crystal  method  remark  mass per unit volume [g/cm³]
amorphous 85.7ZrO2·14.3Al2O3  ML-r²SCAN+rVV10  a learned potential made the glass  5.05
amorphous Fe75Zr5B20 alloy  ML-DFT (r2SCAN)  a learned potential made the glass  7.30
amorphous Ta47Zn39Ba14 oxide  ML-r²SCAN+rVV10  a learned potential made the glass  6.96
amorphous 68.4HfO2·15.8Nb2O5·15.8La2O3  ML-r²SCAN+rVV10  a learned potential made the glass  7.39
a-(ZrO2)0.92(TeO2)0.08  ML-r²SCAN+rVV10  a learned potential made the glass  5.51
amorphous 52Bi2O3·48Ta2O5  ML-r²SCAN+rVV10  a learned potential made the glass  8.36
amorphous Zn11Te89  ML-r²SCAN+rVV10  a learned potential made the glass  5.68
amorphous Ni33Si25Mo42  ML-DFT (r2SCAN)  a learned potential made the glass  8.40
amorphous 54.3SiO2·23.5In2O3·22.2GeO2  ML-r²SCAN+rVV10  a learned potential made the glass  4.29
amorphous 42ZnO·24SnO2·17SiO2·17WO3  ML-r²SCAN+rVV10  a learned potential made the glass  5.59
amorphous Sn55Ga37In8 oxide  ML-r²SCAN+rVV10  a learned potential made the glass  6.24
a-Zr0.45Mg0.44Y0.11O0.784N0.481  ML-r²SCAN+rVV10  a learned potential made the glass  4.53
amorphous Si72Y24Al4 oxide  ML-r²SCAN+rVV10  a learned potential made the glass  3.04
amorphous 37Ta2O5·42.5SiO2·20.5Al2O3  ML-r²SCAN+rVV10  a learned potential made the glass  5.15
amorphous 52Nb2O5·24Al2O3·24La2O3  ML-r²SCAN+rVV10  a learned potential made the glass  4.84
amorphous 92HfO2·8MgO  ML-r²SCAN+rVV10  a learned potential made the glass  9.21
amorphous 84.4SiO2·10.4Sc2O3·5.2Nb2O5  ML-r²SCAN+rVV10  a learned potential made the glass  2.66
amorphous 82.8TiO2·7.5Al2O3·9.7SiO2  ML-r²SCAN+rVV10  a learned potential made the glass  3.66
amorphous P47Se36Te17  ML-r²SCAN+rVV10  a learned potential made the glass  3.95
a-Hf0.94Nb0.04B0.02O0.804N0.804  ML-r²SCAN+rVV10  a learned potential made the glass  9.83
amorphous 66.7TeO2·13Al2O3·20.3SiO2  ML-r²SCAN+rVV10  a learned potential made the glass  4.52
amorphous Ga44Hf28Se20Sn8 oxide  ML-r²SCAN+rVV10  a learned potential made the glass  6.32
amorphous Hf80Zr14Si6 oxide  ML-r²SCAN+rVV10  a learned potential made the glass  8.53
amorphous Fe45Co36Mg19 alloy  ML-DFT (r2SCAN)  a learned potential made the glass  6.55
amorphous Ca53Ge31W16 oxide  ML-r²SCAN+rVV10  a learned potential made the glass  4.30
amorphous Fe63Sc37 alloy  ML-DFT (r2SCAN)  a learned potential made the glass  5.35
a-ZrO1.43N0.38  ML-r²SCAN+rVV10  a learned potential made the glass  5.56
amorphous Ti74Ta26 oxide  ML-r²SCAN+rVV10  a learned potential made the glass  5.18
a-Hf39Ti29S32  ML-r²SCAN+rVV10  a learned potential made the glass  9.06
amorphous 62Al2O3·31La2O3·7Nb2O5  ML-r²SCAN+rVV10  a learned potential made the glass  4.49
a-Co44Zr8Ta5P43  ML-DFT (r2SCAN)  a learned potential made the glass  7.19
amorphous Ga9Ag91  ML-r²SCAN+rVV10  a learned potential made the glass  8.46